Machine-learning estimates for possibly hypothetical materials (not first-principles results):

Within ML-HSE06 + SOC, the junction between InGaAs (In fraction 0.75) and InAsP (P fraction 0.0625), coherently strained to (001)-oriented GaSb (remark: this method failed a lab check) is found to have a band offset VBM(In0.75Ga0.25As) − VBM(InAs0.9375P0.0625) of 0.10 eV.

Within ML-HSE06 + SOC, the junction between SiGe (Ge fraction 0.15625) and GaPSb (Sb fraction 0.375), coherently strained to (110)-oriented Si0.75Ge0.25 (remark: this method failed a lab check) is found to have a band offset VBM(Si0.84375Ge0.15625) − VBM(GaP0.625Sb0.375) of -0.60 eV.

the junction between InAlAs (In fraction 0.5) and GaAsSb (Sb fraction 0.3125), coherently strained to (110)-oriented InP was studied in ML-HSE06 + SOC (remark: this method failed a lab check), where its band offset VBM(In0.5Al0.5As) − VBM(GaAs0.6875Sb0.3125) equals -0.62 eV.

the junction between InAs0.1875P0.75Sb0.0625 and InAsSb (Sb fraction 0.0625), coherently strained to (001)-oriented AlAs0.0625Sb0.9375 was studied in ML-HSE06 + SOC (remark: this method failed a lab check), where its band offset VBM(InAs0.1875P0.75Sb0.0625) − VBM(InAs0.9375Sb0.0625) equals -0.13 eV.

the junction between ZnCdSe (Zn fraction 0.4375) and InAsP (P fraction 0.875), coherently strained to (001)-oriented Zn0.625Cd0.375Se was studied in ML-HSE06 + SOC (remark: this method failed a lab check), where its band offset VBM(Zn0.4375Cd0.5625Se) − VBM(InAs0.125P0.875) equals -0.46 eV.

Within ML-HSE06 + SOC, AlAs0.6875Sb0.3125/In0.3125Al0.6875As on AlAs0.6875Sb0.3125(001) (remark: this method failed a lab check) is found to have a band offset VBM(AlAs0.6875Sb0.3125) − VBM(In0.3125Al0.6875As) of 0.23 eV.

the junction between Hg0.0625Zn0.0625Mg0.875Te and magnesium telluride, coherently strained to (001)-oriented ZnTe was studied in ML-HSE06 + SOC (remark: this method failed a lab check), where its band offset VBM(Hg0.0625Zn0.0625Mg0.875Te) − VBM(MgTe) equals 0.14 eV.

Within ML-HSE06 + SOC, the junction between indium arsenide and Al0.6875Ga0.3125As0.5P0.0625Sb0.4375, coherently strained to (110)-oriented GaSb (remark: this method failed a lab check) is found to have a band offset VBM(InAs) − VBM(Al0.6875Ga0.3125As0.5P0.0625Sb0.4375) of -0.15 eV.

the junction between In0.5625Al0.1875Ga0.25P and gallium phosphide, coherently strained to (001)-oriented GaAs was studied in ML-HSE06 + SOC (remark: this method failed a lab check), where its band offset VBM(In0.5625Al0.1875Ga0.25P) − VBM(GaP) equals -0.27 eV.

the junction between CdSSe (Se fraction 0.875) and InGaAs (In fraction 0.4375), coherently strained to (001)-oriented InP was studied in ML-HSE06 + SOC (remark: this method failed a lab check), where its band offset VBM(CdS0.125Se0.875) − VBM(In0.4375Ga0.5625As) equals -0.79 eV.

Within ML-HSE06 + SOC, the junction between ZnMgSe (Zn fraction 0.1875) and Al0.5Ga0.5As0.375Sb0.625, coherently strained to (001)-oriented InAs (remark: this method failed a lab check) is found to have a band offset VBM(Zn0.1875Mg0.8125Se) − VBM(Al0.5Ga0.5As0.375Sb0.625) of -1.85 eV.

In0.375Al0.625N/In0.1875Al0.4375Ga0.375N on GaN(0001) was studied in ML-HSE06 + SOC (remark: this method failed a lab check), where its band offset VBM(In0.375Al0.625N) − VBM(In0.1875Al0.4375Ga0.375N) equals 0.14 eV.

Within ML-HSE06 + SOC, the junction between HgMgTe (Hg fraction 0.5) and CdMgTe (Cd fraction 0.6875), coherently strained to (001)-oriented CdTe (remark: this method failed a lab check) is found to have a band offset VBM(Hg0.5Mg0.5Te) − VBM(Cd0.6875Mg0.3125Te) of 0.15 eV.

Within ML-HSE06 + SOC, the junction between In0.0625Ga0.9375As0.125Sb0.875 and Al0.375Ga0.625As0.4375Sb0.5625, coherently strained to (001)-oriented ZnSe (remark: this method failed a lab check) is found to have a band offset VBM(In0.0625Ga0.9375As0.125Sb0.875) − VBM(Al0.375Ga0.625As0.4375Sb0.5625) of 0.53 eV.

Within ML-HSE06 + SOC, the junction between SiGe (Ge fraction 0.375) and Si0.71875Ge0.15625Sn0.125, coherently strained to (001)-oriented Ge (remark: this method failed a lab check) is found to have a band offset VBM(Si0.625Ge0.375) − VBM(Si0.71875Ge0.15625Sn0.125) of 0.00 eV.

Within ML-HSE06 + SOC, the junction between In0.375Ga0.625As0.8125P0.1875 and GaAsSb (Sb fraction 0.25), coherently strained to (001)-oriented GaAs (remark: this method failed a lab check) is found to have a band offset VBM(In0.375Ga0.625As0.8125P0.1875) − VBM(GaAs0.75Sb0.25) of -0.33 eV.

In0.1875Al0.125Ga0.6875As0.5P0.5/Al0.375Ga0.625P on GaAs(001) was studied in ML-HSE06 + SOC (remark: this method failed a lab check), where its band offset VBM(In0.1875Al0.125Ga0.6875As0.5P0.5) − VBM(Al0.375Ga0.625P) equals 0.24 eV.

the junction between GaAsSb (Sb fraction 0.1875) and InGaAs (In fraction 0.125), coherently strained to (001)-oriented GaAs was studied in ML-HSE06 + SOC (remark: this method failed a lab check), where its band offset VBM(GaAs0.8125Sb0.1875) − VBM(In0.125Ga0.875As) equals 0.24 eV.

InP/AlAs0.375Sb0.625 on AlAs0.6875Sb0.3125(110) was studied in ML-HSE06 + SOC (remark: this method failed a lab check), where its band offset VBM(InP) − VBM(AlAs0.375Sb0.625) equals -0.61 eV.

Within ML-HSE06 + SOC, the junction between ZnCdSe (Zn fraction 0.1875) and In0.3125Al0.25Ga0.4375As0.75Sb0.25, coherently strained to (001)-oriented InP (remark: this method failed a lab check) is found to have a band offset VBM(Zn0.1875Cd0.8125Se) − VBM(In0.3125Al0.25Ga0.4375As0.75Sb0.25) of -0.95 eV.

Within ML-HSE06 + SOC, the junction between In0.4375Al0.375Ga0.1875P and GaAsP (P fraction 0.0625), coherently strained to (001)-oriented InP (remark: this method failed a lab check) is found to have a band offset VBM(In0.4375Al0.375Ga0.1875P) − VBM(GaAs0.9375P0.0625) of -0.61 eV.

Within ML-HSE06 + SOC, In0.625Al0.125Ga0.25Sb/AlP on InSb(001) (remark: this method failed a lab check) is found to have a band offset VBM(In0.625Al0.125Ga0.25Sb) − VBM(AlP) of 0.51 eV.

Within ML-HSE06 + SOC, the junction between In0.0625Al0.875Ga0.0625Sb and AlAsSb (Sb fraction 0.75), coherently strained to (001)-oriented InP0.4375Sb0.5625 (remark: this method failed a lab check) is found to have a band offset VBM(In0.0625Al0.875Ga0.0625Sb) − VBM(AlAs0.25Sb0.75) of 0.05 eV.

Within ML-HSE06 + SOC, the junction between In0.3125Ga0.6875As0.75Sb0.25 and In0.5625Al0.4375As0.75Sb0.25, coherently strained to (001)-oriented InAs (remark: this method failed a lab check) is found to have a band offset VBM(In0.3125Ga0.6875As0.75Sb0.25) − VBM(In0.5625Al0.4375As0.75Sb0.25) of 0.31 eV.

Within ML-HSE06 + SOC, the junction between CdSeTe (Te fraction 0.0625) and InAsSb (Sb fraction 0.0625), coherently strained to (001)-oriented InAs (remark: this method failed a lab check) is found to have a band offset VBM(CdSe0.9375Te0.0625) − VBM(InAs0.9375Sb0.0625) of -0.74 eV.

Ge0.875Sn0.125/Si0.59375Ge0.3125Sn0.09375 on Si0.75Ge0.25(001) was studied in ML-HSE06 + SOC (remark: this method failed a lab check), where its band offset VBM(Ge0.875Sn0.125) − VBM(Si0.59375Ge0.3125Sn0.09375) equals 0.65 eV.

Within ML-HSE06 + SOC, Ge/In0.625Ga0.375Sb on GaAs(001) (remark: this method failed a lab check) is found to have a band offset VBM(Ge) − VBM(In0.625Ga0.375Sb) of -0.71 eV.

Within ML-HSE06 + SOC, the junction between In0.3125Al0.6875As0.25P0.75 and magnesium sulfide, coherently strained to (001)-oriented Si (remark: this method failed a lab check) is found to have a band offset VBM(In0.3125Al0.6875As0.25P0.75) − VBM(MgS) of 2.10 eV.

the junction between InAlAs (In fraction 0.625) and In0.6875Al0.3125As0.625P0.375, coherently strained to (001)-oriented GaSb was studied in ML-HSE06 + SOC (remark: this method failed a lab check), where its band offset VBM(In0.625Al0.375As) − VBM(In0.6875Al0.3125As0.625P0.375) equals 0.05 eV.

Si0.8125Ge0.1875/Si on Si0.5Ge0.5(001) was studied in ML-HSE06 + SOC (remark: this method failed a lab check), where its band offset VBM(Si0.8125Ge0.1875) − VBM(Si) equals 0.09 eV.

Within ML-HSE06 + SOC, AlAs0.875P0.125/In0.4375Al0.5625As on GaAs0.875Sb0.125(001) (remark: this method failed a lab check) is found to have a band offset VBM(AlAs0.875P0.125) − VBM(In0.4375Al0.5625As) of -0.37 eV.

GaN/In0.125Al0.375Ga0.5N on Cd0.0625Zn0.9375O(0001) was studied in ML-HSE06 + SOC (remark: this method failed a lab check), where its band offset VBM(GaN) − VBM(In0.125Al0.375Ga0.5N) equals 0.16 eV.